## Cs₂AgVS₄ in Fddd
ML-r²SCAN+rVV10 results
vibrational free energy (100 K): 24.7 meV/atom

## Mn7Si3O14 in Cm
ML-r²SCAN+U results
vibrational free energy (100 K): 74.6 meV/atom